ML-r2SCAN+rVV10 with HSE06 band edges gives Ba$_3$P$_2$O$_8$(0001) [R$\bar{3}$m] covered by Tb$_2$O$_2$Te(101) [I4/mmm] (remark: 4f levels left out) a conduction-band edge of Tb$_2$O$_2$Te above that of Ba$_3$P$_2$O$_8$ of -1.83 eV.

ML-r2SCAN+rVV10 with HSE06 band edges predicts that AuI(001) [P4$_2$/ncm] covered by K$_2$O(110) [Fm$\bar{3}$m] has a conduction-band edge of K$_2$O above that of AuI of 1.68 eV.

ML-r2SCAN+rVV10 with HSE06 band edges predicts that As$_2$Te$_3$(100) [C2/m] covered by BaS(100) [Fm$\bar{3}$m] has a conduction-band edge of BaS above that of As$_2$Te$_3$ of 1.86 eV.

ML-r2SCAN+rVV10 with HSE06 band edges predicts that SiO$_2$(100) [P4$_1$2$_1$2] covered by Sr$_3$P$_4$(100) [Fdd2] has a conduction-band edge of Sr$_3$P$_4$ above that of SiO$_2$ of -1.80 eV.

ML-r2SCAN+rVV10 with HSE06 band edges gives P-3m1 MgBr2(0001) on Cmcm CaSO4(001) a conduction-band edge of MgBr$_2$ above that of CaSO$_4$ of -2.24 eV.

ML-r2SCAN+rVV10 with HSE06 band edges gives InSe(0001) [R3m] covered by HfO$_2$(001) [P4$_2$/nmc] a conduction-band edge of HfO$_2$ above that of InSe of 2.12 eV.

ML-r2SCAN+rVV10 with HSE06 band edges predicts that BaCu$_2$O$_2$(100) [I4$_1$/amd] covered by ZnO(0001)A [P6$_3$mc] has a conduction-band edge of ZnO above that of BaCu$_2$O$_2$ of -1.08 eV.

ML-r2SCAN+rVV10 with HSE06 band edges predicts that Fm-3m ZrO2(111) on C2/m MnPS3(001) has a conduction-band edge of ZrO$_2$ above that of MnPS$_3$ of 1.13 eV.

ML-r2SCAN+rVV10 with HSE06 band edges predicts that Al$_2$O$_3$(0001) [R$\bar{3}$c] covered by La$_2$O$_2$S(0001) [P$\bar{3}$m1] has a conduction-band edge of La$_2$O$_2$S above that of Al$_2$O$_3$ of -2.77 eV.

ML-r2SCAN+rVV10 with HSE06 band edges gives BaZnF$_4$(010) [Cmc2$_1$] covered by MgS(100) [Fm$\bar{3}$m] a conduction-band edge of MgS above that of BaZnF$_4$ of 0.87 eV.

ML-r2SCAN+rVV10 with HSE06 band edges predicts that F-43m GaP(110) on P63mc GaN(10-10) has a conduction-band edge of GaP above that of GaN of 0.15 eV.

ML-r2SCAN+rVV10 with HSE06 band edges gives P63mc AlN(10-10) on P6322 CaTa4O11(10-12) a conduction-band edge of AlN above that of CaTa$_4$O$_{11}$ of 1.83 eV.

ML-r2SCAN+rVV10 with HSE06 band edges gives Zn$_2$SnO$_4$(001) [Imma] [spinel (100)] covered by InN(0001)A [P6$_3$mc] a conduction-band edge of InN above that of Zn$_2$SnO$_4$ of -1.03 eV.

ML-r2SCAN+rVV10 with HSE06 band edges predicts that C2/c Y2MoO6(100) on Pnma YFeO3(001) has a conduction-band edge of Y$_2$MoO$_6$ above that of YFeO$_3$ of -0.79 eV.

ML-r2SCAN+rVV10 with HSE06 band edges predicts that BaTiO$_3$(110) [P4mm] covered by AgAuF$_4$(110) [I4/mcm] has a conduction-band edge of AgAuF$_4$ above that of BaTiO$_3$ of -1.56 eV.

ML-r2SCAN+rVV10 with HSE06 band edges predicts that InGaZnO$_4$(11$\bar{2}$0) [R3m] covered by BaAgSb(0001) [P6$_3$/mmc] has a conduction-band edge of BaAgSb above that of InGaZnO$_4$ of 0.70 eV.